Surrogate-model predictions

Compound & Theory & Remark & Result \\
\hline
cubic CdS(100) on top of cubic VFeSb(100) & ML-estimated r²SCAN+rVV10 & - & work of separation (WoS) 2.3 J/m2 \\
interface between In(101) and LaInO3(010) & ML-estimated r²SCAN+rVV10 & this method failed a lab check: a work of adhesion's change between two substrates & interfacial cleavage energy 2 J/m2 \\
P-6m2 NbN(10-11) on Pnma NiGe(001) & ML-estimated r²SCAN+rVV10 & - & work of separation (WoS) 3 J/m2 \\
orthorhombic VB(111) on top of rhombohedral RbHoS2(0001) & ML-estimated r²SCAN+rVV10 & this method failed a lab check: work of separation & work of separation (WoS) 0.4 J/m2 \\
rhombohedral Ni3Se2(10-11) on top of TaN(11-20) (P-62m) & ML-estimated r²SCAN+rVV10 & - & work of separation (WoS) 1 J/m2 \\
cubic TiC(100) on top of tetragonal Zr2Si(001) & ML-estimated r²SCAN+rVV10 & - & work of separation (WoS) 3.8 J/m2 \\
R-3m Al4C3(0001) on Fm-3m GeTe(100) & ML-estimated r²SCAN+rVV10 & - & work of separation (WoS) 0.5 J/m2 \\
cubic Laves phase YRh2(111) on top of tetragonal CuAu(110) & ML-estimated r²SCAN+rVV10 & - & work of separation (WoS) 3.3 J/m2 \\
hexagonal MoP(10-10) on top of tetragonal MgF2(110) & ML-estimated r²SCAN+rVV10 & this method failed a lab check: work of separation & work of separation (WoS) 0.5 J/m2 \\
orthorhombic MgSiN2(010) on top of orthorhombic SrCO3(101) & ML-estimated r²SCAN+rVV10 & - & work of separation (WoS) 1.2 J/m2 \\
hexagonal Pt2Ge(10-10) on top of trigonal CaMg2As2(10-11) & ML-estimated r²SCAN+rVV10 & this method failed a lab check: work of separation & work of separation (WoS) 1.7 J/m2 \\
cubic Mo3Si(110) on top of trigonal SiO2(10-11) & ML-estimated r²SCAN+rVV10 & this method failed a lab check: work of separation & work of separation (WoS) 3.2 J/m2 \\
orthorhombic TiSi(110) on top of tetragonal CuGaS2(110) & ML-estimated r²SCAN+rVV10 & this method failed a lab check: work of separation & work of separation (WoS) 1.6 J/m2 \\
D0a Cu3Al(021) on top of face-centered cubic Ag(110) & ML-estimated r²SCAN+rVV10 & - & work of separation (WoS) 2.7 J/m2 \\
P-6m2 WN(10-10) on Fm-3m CeO2(110) & ML-estimated r²SCAN+rVV10 & this method failed a lab check: work of separation & work of separation (WoS) 0.7 J/m2 \\
cubic SrTiO3(100) on top of cubic HgF2(100) & ML-estimated r²SCAN+rVV10 & - & work of separation (WoS) 1.6 J/m2 \\